Estimated by a model fitted to DFT

NiSi2(110)/PtO2(100) | ML-r2SCAN+rVV10 (remark: this method failed a lab check: work of separation) | ideal work of separation (W_sep) 4.34 J/m²
LaTe(100)/Ag2SiS3(001) | ML-r2SCAN+rVV10 (remark: this method failed a lab check: work of separation) | ideal work of separation (W_sep) 0.96 J/m²
Ga(100)/SnSb2Te4(0001) | ML-r2SCAN+rVV10 (remark: this method failed a lab check: work of separation) | ideal work of separation (W_sep) 0.49 J/m²
P6/mmm NbB2(0001) on Fm-3m Co2FeAl(111) | ML-r2SCAN+rVV10 | ideal work of separation (W_sep) 5.3 J/m²
Fm-3m TiC(100) on P6/mmm AlB2(10-12) | ML-r2SCAN+rVV10 | ideal work of separation (W_sep) 3.17 J/m²
B6O(01-12)/CaTiO3(010) | ML-r2SCAN+rVV10 | ideal work of separation (W_sep) 2.7 J/m²
CuGaS2(110)/CsBr(110) | ML-r2SCAN+rVV10 | ideal work of separation (W_sep) 0.35 J/m²
ScAl3(111)/Na(110) | ML-r2SCAN+rVV10 | ideal work of separation (W_sep) 0.97 J/m²
Al2O3(11−20) (corundum structure) with an Ir(111) overlayer | ML-r2SCAN+rVV10 (remark: this method failed a lab check: a work of adhesion's change between two substrates) | separation work 1.29 J/m²
Fm-3m LaMg3(100) on Im-3m W(110) | ML-r2SCAN+rVV10 | ideal work of separation (W_sep) 2.62 J/m²
hexagonal BN(0001)/AgCoO2(0001) | ML-r2SCAN+rVV10 | ideal work of separation (W_sep) 0.39 J/m²
ZnAl2Te4(100)/AgBr(100) | ML-r2SCAN+rVV10 | ideal work of separation (W_sep) 0.31 J/m²
In2O3(01−12) (corundum structure) with an Ag(001) overlayer | ML-r2SCAN+rVV10 (remark: this method failed a lab check: a work of adhesion's change between two substrates) | separation work 1.29 J/m²
TbAs(100)/CuAl2(110) | ML-r2SCAN+rVV10 | ideal work of separation (W_sep) 1.4 J/m²
PrHg(110)/hexagonal MoTe2(0001) | ML-r2SCAN+rVV10 (remark: this method failed a lab check: work of separation) | ideal work of separation (W_sep) 0.94 J/m²
Zr(0001) on SiC(110) (zinc blende structure) | ML-r2SCAN+rVV10 (remark: this method failed its lab check) | separation work 4 J/m²
Pt(111)/tetragonal YSi2(101) | ML-r2SCAN+rVV10 | ideal work of separation (W_sep) 4.22 J/m²
Pm-3m YZn(111) on R-3m SnSb2Te4(0001) | ML-r2SCAN+rVV10 (remark: this method failed a lab check: work of separation) | ideal work of separation (W_sep) 2.34 J/m²
Y-terminated YB2(0001) (aluminium diboride structure) with a La(001) overlayer | ML-r2SCAN+rVV10 (remark: this method has passed no lab check, and failed one on pairs that react) | separation work 1.6 J/m²
LaBi(100)/MoGe2(100) | ML-r2SCAN+rVV10 | ideal work of separation (W_sep) 1.5 J/m²
P-6m2 NbN(10-11) on Fm-3m Co2FeSi(111) | ML-r2SCAN+rVV10 | ideal work of separation (W_sep) 4.24 J/m²
P4/mmm MnGa(001) on P4/mmm MnPt(001) | ML-r2SCAN+rVV10 | ideal work of separation (W_sep) 4.27 J/m²
P63/mmc Zr2InN(0001) on Fd-3m Si(111) | ML-r2SCAN+rVV10 (remark: this method failed a lab check: work of separation) | ideal work of separation (W_sep) 3.62 J/m²
Nb2GaC(0001)/Y4C5(100) | ML-r2SCAN+rVV10 | ideal work of separation (W_sep) 2.35 J/m²
LaBi(100)/TaSi2(10-10) | ML-r2SCAN+rVV10 | ideal work of separation (W_sep) 1.81 J/m²
SrTl(100)/Ir3Si4(100) | ML-r2SCAN+rVV10 | ideal work of separation (W_sep) 1.99 J/m²
HfSi(111) (FeB structure) with a Hf(0001) overlayer | ML-r2SCAN+rVV10 (remark: this method has passed no lab check, and failed one on pairs that react) | separation work 3.61 J/m²
Ti(10-10)/TiAl(101) | ML-r2SCAN+rVV10 | ideal work of separation (W_sep) 3.9 J/m²
I4/mmm Ba4Sb2O(001) on P-3m1 MgCl2(0001) | ML-r2SCAN+rVV10 | ideal work of separation (W_sep) 0.18 J/m²
Li-terminated LiAlO2(101) (γ-LiAlO2 structure) with a Pt(111) overlayer | ML-r2SCAN+rVV10 (remark: this method failed a lab check: a work of adhesion's change between two substrates) | separation work 0.82 J/m²
SrMoO4(001)/CuBSe2(101) | ML-r2SCAN+rVV10 | ideal work of separation (W_sep) 0.66 J/m²
Ca(001) on SnO2(110) (rutile structure) | ML-r2SCAN+rVV10 (remark: this method failed a lab check: a work of adhesion's change between two substrates) | separation work 3.08 J/m²